Machine-learning estimates for known or invented materials:

[ML-r²SCAN+U and HSE06] Zn₂Mn₄OF₁₁ [Cmce, #64]: ε_∞ = 2.49
[ML-PBEsol] In₅CdTm₂(111) surface [P4/mmm, #123]: work function Φ = 3.98 eV
[an ML model of the study of adsorption in HSE06 (starting from r²SCAN's structures)] Cu₉In₂Sr₈Ge₅(011) surface [Fmmm, #69]: E_ads(H) from HSE06 = -0.59 eV
[ML-HSE06] ZnIrZrSc [F4̄3m, #216]: estimated energy band gap = 0.00 eV